These calculated values have been blurred a little, so none is exact.

Using approximate r2SCAN+rVV10 with HSE06 band edges, we find that the electron barrier from the lower sheet into the upper for TiNBr on SnSe2 is about -0.37 eV.
The approximate r2SCAN+rVV10 with HSE06 band edges prediction for the electron barrier from the lower sheet into the upper of the 2D heterostructure Ca(OH)<sub>2</sub>/WTeSe is about 3.24 eV.
The electron barrier from the lower sheet into the upper for the 2D heterostructure MgI<sub>2</sub>/MoSe<sub>2</sub>, according to approximate r2SCAN+rVV10 with HSE06 band edges, is 1.6 eV.
Next is the 2D heterostructure Mo<sub>0.5</sub>W<sub>0.5</sub>S<sub>2</sub>/MoS<sub>2</sub>, where approximate r2SCAN+rVV10 with HSE06 band edges puts the electron barrier from the lower sheet into the upper at about -0.06 eV.
At the approximate r2SCAN+rVV10 with HSE06 band edges level, the electron barrier from the lower sheet into the upper for the 2D heterostructure Mo<sub>0.25</sub>W<sub>0.75</sub>Te<sub>2</sub>/In2Se3-oct (remark: unreliable, as it has next to no gap) is 1.5 eV.
We report the approximate r2SCAN+rVV10 with HSE06 band edges electron barrier from the lower sheet into the upper for the 2D heterostructure LaOCl/WSi<sub>2</sub>N<sub>4</sub> as 0.71 eV.
The approximate r2SCAN+rVV10 with HSE06 band edges data give the electron barrier from the lower sheet into the upper for the 2D heterostructure PtSTe/ZrS<sub>2</sub> (remark: unreliable, as it has next to no gap) as about 0.69 eV.
The approximate r2SCAN+rVV10 with HSE06 band edges functional places the electron barrier from the lower sheet into the upper for the 2D heterostructure ZrSeS/Mo<sub>0.75</sub>W<sub>0.25</sub>Se<sub>2</sub> at -0.63 eV.
The value we adopt for the approximate r2SCAN+rVV10 with HSE06 band edges electron barrier from the lower sheet into the upper of the 2D heterostructure PtSe<sub>2</sub>/Bi<sub>2</sub>Te<sub>2</sub>Se is 0.69 eV.
Within the approximate r2SCAN+rVV10 with HSE06 band edges approximation, the electron barrier from the lower sheet into the upper for the 2D heterostructure Mo<sub>0.75</sub>W<sub>0.25</sub>S<sub>2</sub>/WTe<sub>2</sub> takes the value -0.62 eV.
For the 2D heterostructure PtTeSe/MoSeS, the electron barrier from the lower sheet into the upper at the approximate r2SCAN+rVV10 with HSE06 band edges level of theory is about 0.0 eV.
For the electron barrier from the lower sheet into the upper of the 2D heterostructure HfSeS/WSe<sub>2</sub>, approximate r2SCAN+rVV10 with HSE06 band edges yields about -1.5 eV.
Property: electron barrier from the lower sheet into the upper; system: the 2D heterostructure HfS<sub>2</sub>/MoO<sub>3</sub> (remark: unreliable, as it has next to no gap); approximate r2SCAN+rVV10 with HSE06 band edges value: about 1.45 eV.
Q: What is the approximate r2SCAN+rVV10 with HSE06 band edges electron barrier from the lower sheet into the upper for Bi2Te3 on ZrS2? A: about -0.08 eV.
Q: What is the approximate r2SCAN+rVV10 with HSE06 band edges electron barrier from the lower sheet into the upper for PbO on SnS2 (remark: unreliable, as it has next to no gap)? A: 3.36 eV.
Method: approximate r2SCAN+rVV10 with HSE06 band edges; property: electron barrier from the lower sheet into the upper; structure: the 2D heterostructure WSe<sub>2</sub>/PbI<sub>2</sub>; value: about 0.94 eV.
For the electron barrier from the lower sheet into the upper for the 2D heterostructure BiOCl/LaOBr, the approximate r2SCAN+rVV10 with HSE06 band edges value is about -1.67 eV.
